Approximate values from a learned model for materials that may not exist (not calculations)

We ran ML-r2SCAN+rVV10 on C13H10BrClO2PdSe in P-1, triclinic and found that its hole eff. mass is 9.1 mₑ.
We ran ML-DFT-r2SCAN on SiGeB8O14 in P21, monoclinic and found that its hole eff. mass is 4.2 mₑ.
We ran ML-DFT-r2SCAN on strontium tetrafluoroborate in C2/m, monoclinic and found that its hole eff. mass is 11.0 mₑ.
We ran ML-r2SCAN+U on Mn4V2PoB8O17 in Pc and found that its hole eff. mass is 13.9 mₑ.